## CsInSe₂ [I4/mcm]
ML-r²SCAN and r²SCAN+rVV10 results
highest polar longitudinal optical phonon frequency: 227 cm^-1

## YCu₂B₂O₄Te₂ [C2/m]
ML-r²SCAN results
ρ0 × λ: 46 ×10⁻¹⁶ Ω m²

## Zr₂Sc₄Se₅S₃ [P-62m]
ML-r²SCAN+rVV10 results
imaginary part of the dielectric constant at a wavelength of 633 nm: 4

## CePd₃In₂ [Pnma]
ML-r²SCAN results
real relative permittivity (n² − k²) at 633 nm: -2